Estimates for ideal, clean interfaces

BaTiF6(11-20) (R-3m) deposited on BaO2(110) (I4/mmm) by ML-r2SCAN+rVV10 => work of separation 0.44 J/m²
BaMoO3(100) (Pm-3m) deposited on CuAl(10-1) (C2/m) by ML-r2SCAN+rVV10 => work of separation 1.99 J/m²
Pm-3m NbIr3(100) on C2/c Bi2Se3O10(100) by ML-r2SCAN+rVV10 (remark: this method failed a lab check: work of separation) => work of separation 3.06 J/m²
YSi(001) (Cmcm) deposited on TiN(100) (Fm-3m) by ML-r2SCAN+rVV10 => work of separation 1.22 J/m²
Nb5Te4(100) (I4/m) deposited on Mo3Te4(10-11) (R-3) by ML-r2SCAN+rVV10 => work of separation 0.34 J/m²
NiSb(10-11) (P63/mmc) deposited on Ta2B(001) (I4/mcm) by ML-r2SCAN+rVV10 => work of separation 3.7 J/m²
Pt2Ge(10-11) (P-62m) deposited on Ag2GeS3(110) (Cmc21) by ML-r2SCAN+rVV10 (remark: this method failed a lab check: work of separation) => work of separation 1.57 J/m²
Sb(0001) on HfSiO4(101) (zircon structure) by ML-r2SCAN+rVV10 (remark: this method failed a lab check: a work of adhesion's change between two substrates) => work of separation 0.45 J/m²
C2/m Ta2Te3(20-1) on R-3m Bi2Se3(0001) by ML-r2SCAN+rVV10 (remark: this method failed a lab check: work of separation) => work of separation 0.23 J/m²
SiC(110) (F-43m) deposited on ZnSnSb2(110) (I-42d) by ML-r2SCAN+rVV10 => work of separation 1.54 J/m²
ZrO2(111) (Fm-3m) deposited on Li2O(111) (Fm-3m) by ML-r2SCAN+rVV10 => work of separation 0.44 J/m²
interface between Re(0001) and B-terminated rhenium diboride-type ReB2(0001) by ML-r2SCAN+rVV10 (remark: this method has passed no lab check, and failed one on pairs that react) => work of separation 4.93 J/m²
WC(10-10) (P-6m2) deposited on V(100) (Im-3m) by ML-r2SCAN+rVV10 => work of separation 5.55 J/m²
HoHg(110) (Pm-3m) deposited on HfSiO4(101) (I41/amd) by ML-r2SCAN+rVV10 (remark: this method failed a lab check: work of separation) => work of separation 2.2 J/m²
interface between Zr(0001) and lithium metasilicate-type Li2SiO3(100) by ML-r2SCAN+rVV10 (remark: this method failed a lab check: a work of adhesion's change between two substrates) => work of separation 1.05 J/m²
P63/mmc Tm(10-11) on P-6m2 WC(10-11) by ML-r2SCAN+rVV10 => work of separation 3.79 J/m²